Estimated by a model fitted to DFT

ML-r2SCAN+rVV10 gives a TaN(11-20) (P-6m2)/ScPd3(110) (Pm-3m) junction a work of separation per unit area of 3.6 J/m².
ML-r2SCAN+rVV10 gives a Na(110) (Im-3m)/Ca3WO6(10-1) (P2_1/c) junction (remark: this method failed a lab check: work of separation) a work of separation per unit area of 1 J/m².
ML-r2SCAN+rVV10 gives a Pd20Te7(11-20) (R-3)/MgBr2(0001) (P-3m1) junction (remark: this method failed a lab check: work of separation) a work of separation per unit area of 0.3 J/m².
ML-r2SCAN+rVV10 predicts that a PbF2(110) (Fm-3m)/LaInO3(001) (Pnma) junction has a work of separation per unit area of 1.1 J/m².
ML-r2SCAN+rVV10 predicts that a Sr2TiO4(001) (I4/mmm)/ZrO2(001) (P4_2/nmc) junction has a work of separation per unit area of 1 J/m².
ML-r2SCAN+rVV10 gives a GdGaO3(110) (Pnma)/B6O(0001) (R-3m) junction a work of separation per unit area of 3 J/m².
ML-r2SCAN+rVV10 predicts that a TaS2(0001) (P6_3/mmc)/Pt2Si(112) (I4/mmm) junction has a work of separation per unit area of 1.1 J/m².
ML-r2SCAN+rVV10 gives a Zr3O(0001) (R-3c)/NdGa2(0001) (P6/mmm) junction a work of separation per unit area of 3.2 J/m².